Estimates for ideal, clean interfaces

When MoP(10-11) on top of YNiSb(110) is calculated with ML-predicted r2SCAN+rVV10 (remark: this method failed a lab check: work of separation), the work of separation is 2.66 J/m².